formula	space group	functional	shear modulus μ [GPa]
HfTaCr2C4	R-3m	ML-DFT-r2SCAN	185
Cu₄AgZn₅	P4/mmm, No. 123	ML-DFT-r2SCAN	36.5